ZnHg3Te4 [Amm2] / ML-r2SCAN+rVV10 and r2SCAN / hole Fröhlich parameter αh: 0.5